These calculated values have been blurred a little, so none is exact

wurtzite gallium(III) nitride, (Sn_{Ga} + Cd_{Ga}) complex; approximate HSE06; E_bind for Cd_{Ga}⁻¹ + Sn_{Ga}⁺¹ ⇌ (Cd_{Ga}–Sn_{Ga})⁰ (> 0 is attractive) 0.23 eV